Machine-learning estimates, not calculations

1. hafnon, HfSiO4, nearest-neighbor pair of substitutional Sr on the Hf sublattice and Si on the Hf site: ML-HSE06 complex binding energy with E_F at the conduction band's bottom -0.92 eV
2. zinc-blende InP, Li at a site normally held by In paired with C on the P sublattice at nearest-neighbour distance: ML-predicted HSE06 (remark: shallow levels aren't counted) transition level above valence band (-1/-2) 0.57 eV
3. HfZrO4 (Pc), S_O-V_Hf pair, an ordered alloy: ML-HSE06 (remark: shallow levels aren't counted) thermodynamic -2/-4 level above the valence band 3.28 eV
4. monoclinic HfO2, N on O's site next to Sn on Hf's site: estimated HSE06 (remark: shallow levels aren't counted) transition level below conduction band (+2/-1) 3.95 eV
5. diamond cubic Si, extra, interstitial Co atom beside Mg replacing a Si atom: surrogate HSE06 association energy for Mg_Si(-1) + Co_i(+1) → Mg_Si–Co_i(0) 1.15 eV
6. monoclinic ZrO2, Nb on Zr's site next to interstitial Ni: ML-predicted HSE06 binding energy with the Fermi level at the conduction band's bottom 0.21 eV
7. 4H-carborundum, pair made of tin substituting for silicon and vanadium substituting for silicon: ML-HSE binding energy E_b for (Sn_{Si}–vanadium_{Si})⁰ from Sn_{Si}⁰ + vanadium_{Si}⁰ (positive = bound) 0.09 eV
8. rutile SnO2 (P42/mnm), interstitial H atom paired with Fe on the Sn sublattice at nearest-neighbour distance: ML-HSE06 binding energy in the neutral charge state 0.23 eV
9. wurtzite GaN, As on Ga's site next to Fe on Ga's site: surrogate HSE06 binding energy (positive if they attract) (As_Ga(+1) + Fe_Ga(0) → As_Ga–Fe_Ga(+1)) 0.86 eV
10. crystalline InGaZnO4, with Ga and Zn ordered in rows, 1NN complex of the In vacancy with La occupying one Ga site: ML-HSE06 (remark: shallow levels aren't counted) +1/0 charge-state transition energy above the VBM 0.91 eV
11. rutile GeO2 (P42/mnm), extra N atom between lattice sites paired with the F_O substitutional defect at nearest-neighbour distance: ML-predicted HSE06 (remark: shallow levels aren't counted) location of ε(+3/+2) above the valence band edge 0.64 eV
12. SiGe, ordered as zinc blende (the real alloy is random), O occupying one Si site immediately neighbouring O at an interstitial site: ML-predicted HSE06 binding energy when E_F lies at the conduction band's bottom 1.06 eV